Surrogate-model predictions for known or invented materials (not calculations).

1. film of BeTe(110) [F-43m] on LiCoO2(0001) [R-3m], coincidence cell 2: ML-r2SCAN+rVV10 with HSE06 band edges ΔE_v (BeTe relative to LiCoO2) -0.27 eV
2. film of Sr3P4(100) [Fdd2] on BaTiO3(110) [P4mm]: ML-r2SCAN+rVV10 with HSE06 band edges ΔE_v (Sr3P4 relative to BaTiO3) 2.85 eV
3. I4/mmm Ba3In2O6(001) on F-43m AlP(110), fit 2: ML-r2SCAN+rVV10 with HSE06 band edges ΔE_v (Ba3In2O6 relative to AlP) -1.05 eV
4. film of InGaN2(010) [Pmc2_1] [wurtzite (10-10)] on LaP(100) [Fm-3m]: ML-r2SCAN+rVV10 with HSE06 band edges ΔE_v (InGaN2 relative to LaP) -1.21 eV